# Estimates from a network trained on simulations for possibly hypothetical materials

ML-r²SCAN run on amorphous SiO2/HfO2 with an oxide layer of 50% Gd and 50% Yb (remark: a learned potential made the glass; this method failed a lab check; the HfO2 is largely crystalline) finished: ΔVt = -0.374 V